Estimated by a model fitted to DFT

Task: estimate the surrogate r2SCAN+rVV10 result for cubic indium phosphide (110) deposited on cubic sodium selenide (110).
Answer: work of separation 0.5 J/m²

Task: estimate the surrogate r2SCAN+rVV10 result for I41/amd Sn(100) on P-3m1 CaCd2Sb2(01-11) (remark: this method failed a lab check: work of separation).
Answer: work of separation 0.7 J/m²